Predictions of a model fitted to DFT for materials that may not exist (not calculations).

When TlNa<sub>2</sub>Au<sub>3</sub>P<sub>2</sub> in #166 is calculated with ML-r²SCAN shifted to the HSE06 gap, the RI at 589 nm (polarization ⊥ c) is 4.12.
We ran ML-r²SCAN+rVV10 shifted to the HSE06 gap on U2Br3Cl3 in P-62m and found that its RI at 589 nm (polarization ⊥ c) is 2.00.
When Zr<sub>2</sub>RuPdSn<sub>2</sub> in #122 is calculated with ML-r²SCAN shifted to the HSE06 gap, the RI at 589 nm (polarization ⊥ c) is 5.77.
When TlInAl<sub>2</sub>Br<sub>8</sub> in #148 is calculated with ML-r²SCAN+rVV10 shifted to the HSE06 gap, the RI at 589 nm (polarization ⊥ c) is 1.97.
We ran ML-r²SCAN+rVV10 shifted to the HSE06 gap on Cs<sub>3</sub>Sb<sub>2</sub>Cl<sub>9</sub> in #164 and found that its RI at 589 nm (polarization ⊥ c) is 2.10.
When CsAuF<sub>6</sub> in #148 is calculated with ML-r²SCAN shifted to the HSE06 gap, the RI at 589 nm (polarization ⊥ c) is 1.68.
We ran ML-r²SCAN shifted to the HSE06 gap on Cu<sub>3</sub>PdO<sub>3</sub>F<sub>3</sub> in #146 and found that its RI at 589 nm (polarization ⊥ c) is 3.19.
We ran ML-r²SCAN+U shifted to the HSE06 gap on Li<sub>2</sub>CaUF<sub>8</sub> in #82 and found that its RI at 589 nm (polarization ⊥ c) is 1.52.
When Ca<sub>6</sub>Zn<sub>3</sub>Cl<sub>2</sub>O<sub>6</sub>F<sub>4</sub> in #139 is calculated with ML-r²SCAN shifted to the HSE06 gap, the RI at 589 nm (polarization ⊥ c) is 1.80.
We ran ML-r²SCAN shifted to the HSE06 gap on SrCu<sub>2</sub>O<sub>2</sub> in #141 and found that its RI at 589 nm (polarization ⊥ c) is 2.38.
When RbNa(BH4)2 in P3m1 is calculated with ML-r²SCAN shifted to the HSE06 gap, the RI at 589 nm (polarization ⊥ c) is 1.56.
When AgMnCl in #166 is calculated with ML-r²SCAN+rVV10 shifted to the HSE06 gap, the RI at 589 nm (polarization ⊥ c) is 2.86.
We ran ML-r²SCAN+rVV10 shifted to the HSE06 gap on K5AgO2S in P4/mmm and found that its RI at 589 nm (polarization ⊥ c) is 1.78.
We ran ML-r²SCAN shifted to the HSE06 gap on Ba<sub>3</sub>MgRu<sub>2</sub>O<sub>9</sub> in #164 and found that its RI at 589 nm (polarization ⊥ c) is 2.74.
When W<sub>2</sub>Se<sub>3</sub>S in #156 is calculated with ML-r²SCAN+rVV10 shifted to the HSE06 gap, the RI at 589 nm (polarization ⊥ c) is 4.71.
When BaCa<sub>2</sub>TeO<sub>6</sub> in #148 is calculated with ML-r²SCAN shifted to the HSE06 gap, the RI at 589 nm (polarization ⊥ c) is 1.82.
We ran ML-r²SCAN+rVV10 shifted to the HSE06 gap on Sr<sub>8</sub>As<sub>5</sub>H in #82 and found that its RI at 589 nm (polarization ⊥ c) is 3.29.
We ran ML-r²SCAN+rVV10 shifted to the HSE06 gap on LaPb<sub>8</sub>O<sub>4</sub>Br<sub>9</sub> in #85 and found that its RI at 589 nm (polarization ⊥ c) is 2.38.
We ran ML-r²SCAN shifted to the HSE06 gap on Sr<sub>3</sub>Sb<sub>2</sub>O<sub>8</sub> in #88 and found that its RI at 589 nm (polarization ⊥ c) is 1.89.
When AcOF in #129 is calculated with ML-r²SCAN shifted to the HSE06 gap, the RI at 589 nm (polarization ⊥ c) is 1.81.
When Ba<sub>9</sub>Ra<sub>3</sub>Ti<sub>8</sub>Fe<sub>4</sub>O<sub>32</sub> in #164 is calculated with ML-r²SCAN+U shifted to the HSE06 gap, the RI at 589 nm (polarization ⊥ c) is 2.31.
We ran ML-r²SCAN shifted to the HSE06 gap on MnSn<sub>4</sub>S<sub>5</sub> in #79 and found that its RI at 589 nm (polarization ⊥ c) is 4.83.
When Tl3KRu2O8 in P-3m1 is calculated with ML-r²SCAN shifted to the HSE06 gap, the RI at 589 nm (polarization ⊥ c) is 2.49.
When Cs<sub>2</sub>BaP<sub>2</sub>O<sub>6</sub> in #166 is calculated with ML-r²SCAN shifted to the HSE06 gap, the RI at 589 nm (polarization ⊥ c) is 1.71.
When C<sub>8</sub>Ag<sub>2</sub>Br<sub>3</sub>NO<sub>4</sub>Pb in #144 is calculated with ML-r²SCAN+rVV10 shifted to the HSE06 gap, the RI at 589 nm (polarization ⊥ c) is 2.06.
When BaFeAsO<sub>6</sub> in #149 is calculated with ML-r²SCAN shifted to the HSE06 gap, the RI at 589 nm (polarization ⊥ c) is 2.49.
When TlVTiO6 in R-3m is calculated with ML-r²SCAN shifted to the HSE06 gap, the RI at 589 nm (polarization ⊥ c) is 2.83.
We ran ML-r²SCAN shifted to the HSE06 gap on BaAlClO<sub>6</sub> in #149 and found that its RI at 589 nm (polarization ⊥ c) is 1.72.
When Rb2LaGdS4 in P-3m1 is calculated with ML-r²SCAN+rVV10 shifted to the HSE06 gap, the RI at 589 nm (polarization ⊥ c) is 2.28.
When RbCuBr2F in I4/mcm is calculated with ML-r²SCAN shifted to the HSE06 gap, the RI at 589 nm (polarization ⊥ c) is 2.30.
We ran ML-r²SCAN shifted to the HSE06 gap on SrLa<sub>4</sub>Np<sub>2</sub>PbO<sub>12</sub> in #146 and found that its RI at 589 nm (polarization ⊥ c) is 2.17.
We ran ML-r²SCAN+U+rVV10 shifted to the HSE06 gap on TaF<sub>4</sub> in #136 and found that its RI at 589 nm (polarization ⊥ c) is 1.68.